Output of a DFT surrogate for real and hypothetical materials.

[ML-DFT-r2SCAN] Ir5MoPb7Pt10 (#155): B0 = 165 GPa
[ML-r²SCAN+rVV10] Ga2GeN4Zn (#31): formation enthalpy = -0.5 eV/atom
[ML-RPBE] BrTi (#166), (0001) surface: ΔE_O (RPBE) = 0.7 eV
[ML-DFT-r2SCAN] PdSSn3 (#63): plasma energy = 3.8 eV
[ML-r²SCAN+rVV10] Ge3O2S (#62): estimated VBM–CBM gap = 1.6 eV
[ML-DFT-r2SCAN] Ru in Ni at 700 K: segregation free energy at grain boundaries (ΔF_seg) = -0.2 eV
[ML-RPBE] AlNV2 (#194), (10-10) surface: ΔE_C (RPBE) = 2.0 eV
[ML-HSE06 + spin-orbit coupling] In0.25Ga0.75As0.125Sb0.875/GaSb on InP(110) (remark: this method failed a lab check): conduction band offset Ec(second layer) − Ec(first layer) = 0.2 eV